| formula | symmetry | theory | estimated E_gap [eV] |
|---|---|---|---|
| rhombohedral MgZrTiSnSe6 | No. 146 | an ML model of an optimally tuned hybrid with spin-orbit coupling | 0.83 |
| monoclinic CuCdV2O7 | No. 5 | ML-HSE | 3.50 |
| monoclinic Rb2NbAl3AgAsO10 | No. 15 | ML-HSE | 4.33 |
| CsHf4O7N | C2/c | ML-HSE | 5.23 |
| Mo(SeO4)2 | P-1 | ML-HSE | 2.95 |
| trigonal MgGaAlTe2Se2 | No. 157 | ML-HSE | 1.34 |
| hexagonal BaCuSb | No. 194 | ML-HSE | 0.11 |
| orthorhombic AgGe2Sb | No. 42 | ML-HSE | 0.00 |
| triclinic Si2As2P2Se5S5 | No. 2 | ML-HSE | 2.61 |
| La8Ir2Pt3 | C2/m | ML-HSE | 0.00 |
| Rb2CaUTe4 | P2/m | ML-HSE | 1.74 |
| orthorhombic SrLa2Ga2O7 | No. 40 | ML-HSE | 5.06 |
| Rb2MgEuSb2 | P-4m2 | ML-HSE | 1.37 |
| orthorhombic BaZn11Ti24O60 | No. 44 | ML-HSE | 4.39 |
| monoclinic AgCu15Mo8O32 | No. 5 | ML-HSE | 2.42 |
| monoclinic MgAl2Cu2Pb2Br14 | No. 9 | ML-HSE | 3.45 |